Rough figures, taken from calculations and perturbed at random

- HfO2 in Pca21, S(O) diffusing via V(O) with charge 0, polar orthorhombic: approximate HSE06 (remark: At the highest saddle the closed shell isn't the lowest electronic state) migration barrier (along [1 0 0]) 3.06 eV